# Approximate values from a learned model for materials that may not exist (not calculations)

## β-In0.5Ga1.5O3/β-Al0.5In0.5GaO3 on β-In0.25Ga1.75O3(010)
an ML model of a dielectric-dependent hybrid + spin-orbit coupling results
remark: this method failed a lab check
CBM of β-Al<sub>0.5</sub>In<sub>0.5</sub>GaO<sub>3</sub> relative to β-In<sub>0.5</sub>Ga<sub>1.5</sub>O<sub>3</sub>: 0.4 eV

## interface of PbSnO<sub>3</sub> with PbZrO<sub>3</sub> on a (001) PrScO<sub>3</sub> substrate
an ML model of a dielectric-dependent hybrid + spin-orbit coupling results
remark: this method failed a lab check
CBM of PbZrO<sub>3</sub> relative to PbSnO<sub>3</sub>: 0.6 eV

## interface of LaAl<sub>0.75</sub>Sc<sub>0.25</sub>O<sub>3</sub> with Ba<sub>0.5</sub>Sr<sub>0.5</sub>ZrO<sub>3</sub> on a (001) BiSc<sub>0.25</sub>In<sub>0.75</sub>O<sub>3</sub> substrate
an ML model of a dielectric-dependent hybrid + spin-orbit coupling results
remark: this method failed a lab check
CBM of Ba<sub>0.5</sub>Sr<sub>0.5</sub>ZrO<sub>3</sub> relative to LaAl<sub>0.75</sub>Sc<sub>0.25</sub>O<sub>3</sub>: -0.8 eV

## BaHf0.5Ge0.5O3/PbSnO3 on SrZrO3(001)
an ML model of a dielectric-dependent hybrid + spin-orbit coupling results
remark: this method failed a lab check
CBM of PbSnO<sub>3</sub> relative to BaHf<sub>0.5</sub>Ge<sub>0.5</sub>O<sub>3</sub>: -2.4 eV

## interface of SrSnO<sub>3</sub> with Sr<sub>0.5</sub>Ca<sub>0.5</sub>Zr<sub>0.5</sub>Hf<sub>0.5</sub>O<sub>3</sub> on a (001) Sr<sub>0.5</sub>Ca<sub>0.5</sub>Zr<sub>0.75</sub>Ti<sub>0.25</sub>O<sub>3</sub> substrate
an ML model of a dielectric-dependent hybrid + spin-orbit coupling results
remark: this method failed a lab check
CBM of Sr<sub>0.5</sub>Ca<sub>0.5</sub>Zr<sub>0.5</sub>Hf<sub>0.5</sub>O<sub>3</sub> relative to SrSnO<sub>3</sub>: 2.0 eV

## interface of LaInO<sub>3</sub> with PbTiO<sub>3</sub> on a (001) Ba<sub>0.5</sub>Pb<sub>0.5</sub>SnO<sub>3</sub> substrate
an ML model of a dielectric-dependent hybrid + spin-orbit coupling results
remark: this method failed a lab check
CBM of PbTiO<sub>3</sub> relative to LaInO<sub>3</sub>: -1.6 eV

## interface of β-Al<sub>0.25</sub>In<sub>0.5</sub>Ga<sub>1.25</sub>O<sub>3</sub> with β-(Al<sub>0.125</sub>Ga<sub>0.875</sub>)<sub>2</sub>O<sub>3</sub> on a (001) β-Al<sub>0.5</sub>In<sub>0.25</sub>Ga<sub>1.25</sub>O<sub>3</sub> substrate
an ML model of a dielectric-dependent hybrid + spin-orbit coupling results
remark: this method failed a lab check
CBM of β-Al<sub>0.25</sub>Ga<sub>1.75</sub>O<sub>3</sub> relative to β-Al<sub>0.25</sub>In<sub>0.5</sub>Ga<sub>1.25</sub>O<sub>3</sub>: 0.3 eV

## interface of β-(In<sub>0.125</sub>Ga<sub>0.875</sub>)<sub>2</sub>O<sub>3</sub> with β-AlGaO<sub>3</sub> on a (001) β-Al<sub>0.75</sub>Ga<sub>1.25</sub>O<sub>3</sub> substrate
an ML model of a dielectric-dependent hybrid + spin-orbit coupling results
remark: this method failed a lab check
CBM of β-AlGaO<sub>3</sub> relative to β-In<sub>0.25</sub>Ga<sub>1.75</sub>O<sub>3</sub>: 1.2 eV

## interface of PbSnO<sub>3</sub> with CaSnO<sub>3</sub> on a (001) SrGeO<sub>3</sub> substrate
an ML model of a dielectric-dependent hybrid + spin-orbit coupling results
remark: this method failed a lab check
CBM of CaSnO<sub>3</sub> relative to PbSnO<sub>3</sub>: 0.8 eV

## interface of KTa<sub>0.75</sub>Nb<sub>0.25</sub>O<sub>3</sub> with SrSnO<sub>3</sub> on a (001) BiLuO<sub>3</sub> substrate
an ML model of a dielectric-dependent hybrid + spin-orbit coupling results
remark: this method failed a lab check
CBM of SrSnO<sub>3</sub> relative to KTa<sub>0.75</sub>Nb<sub>0.25</sub>O<sub>3</sub>: 0.1 eV

## interface of KSbO<sub>3</sub> with AgTaO<sub>3</sub> on a (001) SrTiO<sub>3</sub> substrate
an ML model of a dielectric-dependent hybrid + spin-orbit coupling results
remark: this method failed a lab check
CBM of AgTaO<sub>3</sub> relative to KSbO<sub>3</sub>: 2.8 eV

## β-Al0.5In0.5GaO3/β-Al1.5In0.25Ga0.25O3 on β-Ga2O3(−201)
an ML model of a dielectric-dependent hybrid + spin-orbit coupling results
remark: this method failed a lab check
CBM of β-Al<sub>1.5</sub>In<sub>0.25</sub>Ga<sub>0.25</sub>O<sub>3</sub> relative to β-Al<sub>0.5</sub>In<sub>0.5</sub>GaO<sub>3</sub>: 0.9 eV

## β-Al0.5In0.5GaO3/β-Al1.5In0.25Ga0.25O3 on β-Al0.5Ga1.5O3(001)
an ML model of a dielectric-dependent hybrid + spin-orbit coupling results
remark: this method failed a lab check
CBM of β-Al<sub>1.5</sub>In<sub>0.25</sub>Ga<sub>0.25</sub>O<sub>3</sub> relative to β-Al<sub>0.5</sub>In<sub>0.5</sub>GaO<sub>3</sub>: 1.0 eV

## interface of β-(In<sub>0.125</sub>Ga<sub>0.875</sub>)<sub>2</sub>O<sub>3</sub> with β-Al<sub>0.25</sub>In<sub>0.5</sub>Ga<sub>1.25</sub>O<sub>3</sub> on a (010) β-AlGaO<sub>3</sub> substrate
an ML model of a dielectric-dependent hybrid + spin-orbit coupling results
remark: this method failed a lab check
CBM of β-Al<sub>0.25</sub>In<sub>0.5</sub>Ga<sub>1.25</sub>O<sub>3</sub> relative to β-In<sub>0.25</sub>Ga<sub>1.75</sub>O<sub>3</sub>: -0.1 eV

## interface of β-Al<sub>0.5</sub>In<sub>0.25</sub>Ga<sub>1.25</sub>O<sub>3</sub> with β-Al<sub>1.25</sub>In<sub>0.5</sub>Ga<sub>0.25</sub>O<sub>3</sub> on a (−201) β-AlGaO<sub>3</sub> substrate
an ML model of a dielectric-dependent hybrid + spin-orbit coupling results
remark: this method failed a lab check
CBM of β-Al<sub>1.25</sub>In<sub>0.5</sub>Ga<sub>0.25</sub>O<sub>3</sub> relative to β-Al<sub>0.5</sub>In<sub>0.25</sub>Ga<sub>1.25</sub>O<sub>3</sub>: 0.3 eV

## BiAlO3/NaTa0.5Sb0.5O3 on NdGaO3(001)
an ML model of a dielectric-dependent hybrid + spin-orbit coupling results
remark: this method failed a lab check
CBM of NaTa<sub>0.5</sub>Sb<sub>0.5</sub>O<sub>3</sub> relative to BiAlO<sub>3</sub>: 1.4 eV

## interface of BaSnO<sub>3</sub> with Ba<sub>0.5</sub>Pb<sub>0.5</sub>Zr<sub>0.75</sub>Ge<sub>0.25</sub>O<sub>3</sub> on a (001) LaScO<sub>3</sub> substrate
an ML model of a dielectric-dependent hybrid + spin-orbit coupling results
remark: this method failed a lab check
CBM of Ba<sub>0.5</sub>Pb<sub>0.5</sub>Zr<sub>0.75</sub>Ge<sub>0.25</sub>O<sub>3</sub> relative to BaSnO<sub>3</sub>: 2.1 eV

## interface of KTaO<sub>3</sub> with Sr<sub>0.5</sub>Ca<sub>0.5</sub>HfO<sub>3</sub> on a (001) PbHfO<sub>3</sub> substrate
an ML model of a dielectric-dependent hybrid + spin-orbit coupling results
remark: this method failed a lab check
CBM of Sr<sub>0.5</sub>Ca<sub>0.5</sub>HfO<sub>3</sub> relative to KTaO<sub>3</sub>: 2.4 eV

## interface of Ba<sub>0.5</sub>Sr<sub>0.5</sub>ZrO<sub>3</sub> with BaZrO<sub>3</sub> on a (001) PbSnO<sub>3</sub> substrate
an ML model of a dielectric-dependent hybrid + spin-orbit coupling results
remark: this method failed a lab check
CBM of BaZrO<sub>3</sub> relative to Ba<sub>0.5</sub>Sr<sub>0.5</sub>ZrO<sub>3</sub>: -0.3 eV

## Ba0.5Sr0.5HfO3/Sr0.5Pb0.5TiO3 on La0.5Bi0.5ScO3(001)
an ML model of a dielectric-dependent hybrid + spin-orbit coupling results
remark: this method failed a lab check
CBM of Sr<sub>0.5</sub>Pb<sub>0.5</sub>TiO<sub>3</sub> relative to Ba<sub>0.5</sub>Sr<sub>0.5</sub>HfO<sub>3</sub>: -2.0 eV

## interface of AgSbO<sub>3</sub> with YLuO<sub>3</sub> on a (001) Na<sub>0.5</sub>Ag<sub>0.5</sub>TaO<sub>3</sub> substrate
an ML model of a dielectric-dependent hybrid + spin-orbit coupling results
remark: this method failed a lab check
CBM of YLuO<sub>3</sub> relative to AgSbO<sub>3</sub>: 3.9 eV

## interface of LaSc<sub>0.25</sub>In<sub>0.75</sub>O<sub>3</sub> with La<sub>0.5</sub>Bi<sub>0.5</sub>LuO<sub>3</sub> on a (001) PbZr<sub>0.25</sub>Ti<sub>0.75</sub>O<sub>3</sub> substrate
an ML model of a dielectric-dependent hybrid + spin-orbit coupling results
remark: this method failed a lab check
CBM of La<sub>0.5</sub>Bi<sub>0.5</sub>LuO<sub>3</sub> relative to LaSc<sub>0.25</sub>In<sub>0.75</sub>O<sub>3</sub>: -0.9 eV

## interface of CaSn<sub>0.25</sub>Ti<sub>0.75</sub>O<sub>3</sub> with SrHfO<sub>3</sub> on a (001) SrSnO<sub>3</sub> substrate
an ML model of a dielectric-dependent hybrid + spin-orbit coupling results
remark: this method failed a lab check
CBM of SrHfO<sub>3</sub> relative to CaSn<sub>0.25</sub>Ti<sub>0.75</sub>O<sub>3</sub>: 2.1 eV

## interface of β-Al<sub>0.25</sub>In<sub>0.25</sub>Ga<sub>1.5</sub>O<sub>3</sub> with β-(Al<sub>0.25</sub>Ga<sub>0.75</sub>)<sub>2</sub>O<sub>3</sub> on a (001) β-Al<sub>0.25</sub>In<sub>0.25</sub>Ga<sub>1.5</sub>O<sub>3</sub> substrate
an ML model of a dielectric-dependent hybrid + spin-orbit coupling results
remark: this method failed a lab check
CBM of β-Al<sub>0.5</sub>Ga<sub>1.5</sub>O<sub>3</sub> relative to β-Al<sub>0.25</sub>In<sub>0.25</sub>Ga<sub>1.5</sub>O<sub>3</sub>: 0.3 eV